a Bi₂C₄O₁₁(0 0 1) slab [C2/m] (from the bulk band edges) was studied in ML-r²SCAN, where its ionization energy equals 7.06 eV.